Calculated results with some random noise added

approximate HSE06 gives La on Hf's site next to Ta on Hf's site in HfO2 (space group Pca21) (remark: some electrons of La_Hf–Ta_Hf(-4) may be the host's own; La_Hf–Ta_Hf(-4) may not be converged; some electrons of Ta_Hf(-3) may be the host's own) a binding energy of the complex (isolated defects minus complex) for (La_Hf–Ta_Hf)⁴⁻ from La_Hf⁻ + Ta_Hf³⁻ of 0.04 eV. approximate HSE06 gives a defect pair of a Ca-on-La substitution and a La monovacancy (Ca_La–V_La) in rhombohedral perovskite LaAlO3 (remark: the host may rearrange around Ca_La–v_La(+1); a lower state of Ca_La–v_La(+1) may be missing) a binding energy of the complex (isolated defects minus complex) for (Ca_La–V_La)⁺ from Ca_La⁰ + V_La⁺ of 1.52 eV. approximate HSE06 predicts that a defect pair of an Al-on-Si substitution and a N monovacancy (Al_Si–V_N) in β-Si3N4 (space group P63/m, #176) has a (−/2−) level relative to the valence band maximum of 3.91 eV. approximate HSE06 predicts that Fe_i diffusion in hexagonal BN (charge state 0, unpaired electrons: 2) has an energy barrier for migration within the (0 0 1) plane of 0.2 eV. approximate HSE06 gives a defect pair of a C-on-O substitution and a F-on-O substitution (C_O–F_O) in monoclinic Ga2O3 a binding energy of the complex (isolated defects minus complex) for (C_O–F_O)⁻ from C_O²⁻ + F_O⁺ of 1.81 eV. approximate HSE06 predicts that a defect pair of a Cl-on-C substitution and F in an interstitial position (Cl_C–F_i) in 4H-SiC (space group P63mc, #186) has a (2+/+) level relative to the valence band maximum of 2.74 eV. approximate r2SCAN gives Cl_i diffusion in corundum Al2O3 (charge state -1) (remark: In r2SCAN a form with the displaced host atom further from the guest, or the host further rearranged, lies up to 0.2 eV below the lowest compact form; The r2SCAN search in 270 sites also met a path whose top is at only about 0.8 eV) an E_mig for 3D diffusion of 1.24 eV. approximate HSE06 predicts that a defect pair of a Re-on-W substitution and a Se monovacancy (Re_W–V_Se) in 2H-WSe2 (remark: the donor level of Re_W is probably too deep) has a binding energy of the complex (isolated defects minus complex) for (Re_W–V_Se)⁻ from Re_W⁰ + V_Se⁻ of 0.53 eV. approximate HSE06 predicts that a defect pair of a N-on-O substitution and an O monovacancy (N_O–V_O) in cubic Y2O3 has a binding energy of the complex (isolated defects minus complex) for (N_O–V_O)⁴⁺ from N_O²⁺ + V_O²⁺ of -0.38 eV. approximate HSE06 gives a defect pair of an As-on-N substitution and a S-on-N substitution (As_N–S_N) in wurtzite GaN a binding energy of the complex (isolated defects minus complex) for neutral defects of 0.04 eV. approximate HSE06 gives a N-on-S substitution (N_S) in molybdenite (MoS2) (space group P63/mmc, #194) a (0/−) level relative to the valence band maximum of 0.17 eV. approximate HSE06 gives a defect pair of a Hf-on-La substitution and a Sr-on-La substitution (Hf_La–Sr_La) in hexagonal La2O3 a binding energy of the complex (isolated defects minus complex) for Fermi level in the middle of the gap of 0.38 eV.